Estimates from a network trained on simulations for real and hypothetical materials (not calculations):

Q: What does ML-r2SCAN give for the (010) surface of LaP3N6 (Pbca) (from the bulk band edges)?
A: The ionization potential is 5.65 eV.

Q: What does ML-HSE06 give for the (211) facet of Be13Si2P6 (I-43m) (from the bulk band edges)?
A: The ionization potential is 4.73 eV.

Q: What does ML-r2SCAN give for the (010) facet of NaTaO3 (P-1) (from the bulk band edges)?
A: The ionization potential is 5.90 eV.

Q: What does ML-HSE06 give for the (130) surface of Rb2NbSe2S (C2/m) (from the bulk band edges)?
A: The ionization potential is 4.17 eV.

Q: What does ML-HSE06 give for the (11-1) surface of CsRuO2 (C2/c) (from the bulk band edges)?
A: The ionization potential is 3.58 eV.

Task: estimate the ML-r2SCAN result for the (101) facet of Y2Cd2GeO7 (P-421m) (from the bulk band edges).
Answer: ionization potential 6.23 eV

Q: What does ML-r2SCAN+rVV10 give for the (111) surface of Sn2SiS4 (P21) (from the bulk band edges)?
A: The ionization potential is 5.54 eV.

Task: estimate the ML-r2SCAN+rVV10 result for the (210) surface of Cd4TeSe3 (P-43m) (from the bulk band edges).
Answer: ionization potential 5.94 eV

Q: What does ML-HSE06 give for the (310) facet of Al2SiO5 (Cmc21) (from the bulk band edges)?
A: The ionization potential is 9.42 eV.

Q: What does ML-r2SCAN give for the (021) facet of Ca6Y2Al4O15 (C2) (from the bulk band edges)?
A: The ionization potential is 5.71 eV.

Q: What does ML-HSE06 give for the (010) facet of V2Cr2CuAg2O14 (P21/c) (from the bulk band edges)?
A: The ionization potential is 8.43 eV.

Q: What does ML-HSE06 give for the (2-10) surface of NaCaAs3O9 (P-1) (from the bulk band edges)?
A: The ionization potential is 9.13 eV.

Task: estimate the ML-HSE06 result for the (112) facet of RbTlBr4 (Pnna) (from the bulk band edges).
Answer: ionization potential 7.56 eV

Task: estimate the ML-HSE06 result for the (001) facet of TlSe2 (I-42d) (from the bulk band edges).
Answer: ionization potential 4.90 eV

Task: estimate the ML-HSE06 result for the (100) surface of TaO(PO4) (Cmcm) (from the bulk band edges).
Answer: ionization potential 9.64 eV

Q: What does ML-r2SCAN give for the (112) surface of BaZnPF (P4/nmm) (from the bulk band edges)?
A: The ionization potential is 3.54 eV.

Task: estimate the ML-r2SCAN result for the (111) facet of double perovskite Ba2MgTeO6 (from the bulk band edges).
Answer: ionization potential 4.33 eV

Q: What does ML-r2SCAN give for the (001) surface of Hg2CdF6 (Cmce) (from the bulk band edges)?
A: The ionization potential is 8.12 eV.

Q: What does ML-r2SCAN+rVV10 give for the (010) facet of Ba3SnS5 (Pnma) (from the bulk band edges)?
A: The ionization potential is 3.85 eV.

Q: What does ML-HSE06 give for the (102) surface of K2CH4 (P42/mnm) (from the bulk band edges)?
A: The ionization potential is 4.71 eV.

Q: What does ML-HSE06 give for the (11-20) surface of Tb3WS6(BiS3) (P63) (from the bulk band edges) (remark: 4f levels left out)?
A: The ionization potential is 5.80 eV.

Q: What does ML-r2SCAN+rVV10 give for the (001) facet of Sr3AlAs3 (Cmce) (from the bulk band edges)?
A: The ionization potential is 3.53 eV.

Q: What does ML-HSE06 give for the (110) facet of C12H14N2O2S2 (P-1) (from the bulk band edges)?
A: The ionization potential is 5.95 eV.

Task: estimate the ML-HSE06 result for the (111) surface of Ba2CuWO6 (I4/mmm) (from the bulk band edges).
Answer: ionization potential 5.82 eV